Rough figures, taken from calculations and perturbed at random

[approximate HSE06] monoclinic HfO2 (P21/c), Sr on the Hf sublattice immediately neighbouring W at a site normally held by Hf: transition level above valence band (-1/-2) = 3.9 eV
[approximate HSE06] silicon, Pt occupying one Si site in the first coordination shell of Al on the Si sublattice: binding energy with pair and constituents neutral = 1.33 eV
[approximate HSE06] 4H-SiC, complex of B substituting for C and interstitial C at nearest-neighbour separation (remark: B_C–C_i(+2) has rearranged away from the named sites; B_C–C_i(+1) has rearranged away from the named sites): ε(+2/+1) above the valence band maximum = 1.4 eV
[approximate HSE06] β-Ga2O3, complex of calcium at a gallium site and silicon substituting for gallium: binding energy when E_F lies at the conduction band's bottom = 0.44 eV
[approximate HSE06] low quartz (SiO2), C_O substitutional defect directly beside an interstitial Cu atom: association energy for C_O(-1) + Cu_i(+1) → C_O–Cu_i(0) = 3.38 eV
[approximate HSE06] wurtzite GaN, Mg_Ga substitutional defect directly beside As substituting for N (remark: As_N–Mg_Ga can rearrange into a lower defect): charge-conserving binding energy for As_N(+1) + Mg_Ga(-1) → As_N–Mg_Ga(0) = 0.65 eV
[approximate HSE06] sapphire (Al2O3), C_O-Y_Al pair (remark: C_O–Y_Al(-2) has rearranged away from the named sites): association energy for C_O(-2) + Y_Al(0) → C_O–Y_Al(-2) = 0.8 eV
[approximate HSE06] ZrO2 (P21/c), F(i) in charge state +1, monoclinic (remark: The r2SCAN search in 96 sites also met a path whose top is at only about 1.8 eV; The lowest form's or the saddle's largest moves, in the smaller cell and then in HSE06, add up to over 0.8 Å, so HSE06's value is less sure; At the highest saddle the closed shell isn't the lowest electronic state; If the spin changes on the way, to 2 unpaired electrons, the barrier in r2SCAN could be as low as 1.91 eV): long-range migration barrier (within the (1 0 0) plane) = 1.94 eV